Machine-learning estimates, not calculations

formula  method  remark  work of separation [J/m²]
nickel monoaluminide (110)/C40-structured vanadium disilicide (0001)  surrogate r2SCAN+rVV10  this method has passed no lab check, and failed one on pairs that react  3.3
monoclinic scandium disilicate (010) with a tetragonal mercuric iodide (001) overlayer  surrogate r2SCAN+rVV10  -  0.4